Surrogate-model predictions

1. Pm-3m ScRh3(111) on Cmc21 Zn2PN3(100): ML-r2SCAN+rVV10 (remark: this method failed a lab check: work of separation) interface separation energy 2.18 J/m²
2. Cmcm Hf3AlN(010) on P63/mcm Hf5Si3(10-10): ML-r2SCAN+rVV10 interface separation energy 4.16 J/m²
3. Ga(010) on top of Sr-terminated SrMoO3(001): ML-r2SCAN+rVV10 (remark: this method has passed no lab check, and failed one on pairs that react) work of interfacial separation per unit area 1.1 J/m²
4. Pmmn Ag3Sn(100)/R-3m LaCuO2(01-12) interface: ML-r2SCAN+rVV10 (remark: this method failed a lab check: work of separation) interface separation energy 0.76 J/m²
5. Fm-3m Au(100)/F-43m TaRuSb(110) interface: ML-r2SCAN+rVV10 (remark: this method failed a lab check: work of separation) interface separation energy 2.83 J/m²
6. Pnma FeB(001) on Pnma SrRuO3(010): ML-r2SCAN+rVV10 interface separation energy 3.54 J/m²
7. Pm-3m Ti3AlC(100)/R-3m CaCN2(01-12) interface: ML-r2SCAN+rVV10 (remark: this method failed a lab check: work of separation) interface separation energy 1.04 J/m²
8. Ce(111) on PtSi(210) (MnP structure): ML-r2SCAN+rVV10 (remark: this method has passed no lab check, and failed one on pairs that react) work of interfacial separation per unit area 3.11 J/m²
9. Pm-3m MgPd(110)/P4/mmm FeNi(001) interface: ML-r2SCAN+rVV10 interface separation energy 2.8 J/m²
10. Sr(111) on top of Ti-terminated CaTiO3(010): ML-r2SCAN+rVV10 (remark: this method failed a lab check: a work of adhesion's change between two substrates) work of interfacial separation per unit area 1.9 J/m²
11. I-42d CuGaSe2(110) on P42/mnm GeO2(110): ML-r2SCAN+rVV10 interface separation energy 0.38 J/m²
12. Pm-3m Po(100)/I4/mmm Pt2Si(101) interface: ML-r2SCAN+rVV10 interface separation energy 1.42 J/m²
13. Imm2 Cu2GeTe3(010)/Pnma TiSi(110) interface: ML-r2SCAN+rVV10 interface separation energy 1.28 J/m²
14. Fm-3m Al(100)/Cmcm BaZnOS(010) interface: ML-r2SCAN+rVV10 (remark: this method failed a lab check: work of separation) interface separation energy 0.51 J/m²
15. Fm-3m Pb(100)/P4_12_12 SiO2(100) interface: ML-r2SCAN+rVV10 (remark: this method failed a lab check: work of separation) interface separation energy 1.44 J/m²
16. Pm-3m TiRe(100)/I4/mmm Mn2Au(001) interface: ML-r2SCAN+rVV10 interface separation energy 4.41 J/m²
17. Fm-3m ScB12(110)/Fm-3m YH2(110) interface: ML-r2SCAN+rVV10 interface separation energy 3.43 J/m²
18. Pnma SrCO3(001)/I4/m CsAgO(101) interface: ML-r2SCAN+rVV10 interface separation energy 0.59 J/m²
19. I4/mmm Y2BiO2(001) on Fd-3m Ge(110): ML-r2SCAN+rVV10 (remark: this method failed a lab check: work of separation) interface separation energy 2.45 J/m²
20. Fm-3m NdTe(100)/Fm-3m CeO2(111) interface: ML-r2SCAN+rVV10 (remark: this method failed a lab check: work of separation) interface separation energy 1.46 J/m²
21. Cmcm YSi(111)/I-42d MgSiAs2(100) interface: ML-r2SCAN+rVV10 (remark: this method failed a lab check: work of separation) interface separation energy 1.63 J/m²
22. P4_2/mnm MgTa2O6(101)/R-3c AlF3(10-14) interface: ML-r2SCAN+rVV10 interface separation energy 1.28 J/m²
23. Fm-3m Co(100)/Pa-3 RuTe2(100) interface: ML-r2SCAN+rVV10 (remark: this method failed a lab check: work of separation) interface separation energy 1.73 J/m²
24. TiAl(101) on top of TiSi(001): ML-r2SCAN+rVV10 (remark: this method has passed no lab check, and failed one on pairs that react) work of interfacial separation per unit area 3.05 J/m²